Learned estimates of DFT results for materials that may not exist.

Calculations on Tm2NiH6 (I4/mmm, tetragonal) with ML-hybrid DFT (HSE06) (remark: 4f levels left out) yield an estimated band gap of 0.00 eV.
Calculations on the (110) surface of zinc germanium phosphide (I-42d, tetragonal) with ML-DFT (r2SCAN) yield an adsorption energy of NH3 by r2SCAN of -1.16 eV.
With ML-r2SCAN with HSE06 band edges, we obtain for Er on Bi's site in Ti2Ni2GaBi (I-42d) (in the growth that favours it most) (remark: further charges may be stable) a formation energy with Fermi level in mid gap of 2.86 eV.
With ML-r2SCAN+rVV10 with HSE06 band edges, we obtain for the BiOBr(001) [P4/nmm]/WS2(0001) [P63/mmc] heterojunction a valence offset (film less substrate) of -2.43 eV.